Surrogate-model predictions for possibly hypothetical materials (not first-principles results)

crystal & space group & system & theory & remark & valence band maximum below the vacuum level [eV] \\
\hline
K$_2$S (potassium sulfide) & #166 & (10-11) facet & ML-r²SCAN+rVV10 & - & 3.10 \\
Nd2GeO5 & C2/c & (10-1) surface & ML-r2SCAN & 4f levels left out & 6.63 \\
Na2CuAsSe4 & I-4 & (100) surface & ML-r2SCAN & - & 5.29 \\
Lu$_2$RuO$_3$Cl$_3$(100) slab & #11 & - & ML-r2SCAN & - & 6.22 \\
PoSSe(001) slab & #11 & - & ML-r²SCAN+rVV10 & - & 5.88 \\
Y$_2$(O$_2$)$_3$(11-20) slab & #167 & - & ML-r2SCAN & - & 5.47 \\
Sr6FeN5 & P63/mcm & (11-22) surface & ML-r2SCAN & - & 1.93 \\
YAlO$_3$ (yttrium orthoaluminate) & #62 & (121) facet & ML-r2SCAN & - & 6.72 \\
LaBeAsO(102) slab & #129 & - & ML-r²SCAN+rVV10 & - & 3.78 \\
Be$_4$SbAsI$_2$(001) slab & #121 & - & ML-r²SCAN+rVV10 & - & 5.07 \\
Cs$_3$InSc$_2$Te$_6$(001) slab & #15 & - & ML-r2SCAN & - & 3.72 \\
Sc$_7$MoW$_3$N$_{15}$(001) slab & #8 & - & ML-r2SCAN & - & 5.73 \\
ThHf2O6 & P42/mnm & (201) surface & ML-r2SCAN & - & 6.53 \\
BaY2TiO6 & Cmcm & (110) surface & ML-r2SCAN & - & 5.13 \\
Cs2NaAmI6 & Fm-3m & (311) surface & ML-r²SCAN+rVV10 & - & 5.50 \\
ZrBeZnCN$_4$(112) slab & #122 & - & ML-PBEsol & - & 4.97 \\